crystal	space group	functional	static permittivity
orthorhombic Na2WSO7	Immm	ML-DFT-r2SCAN	7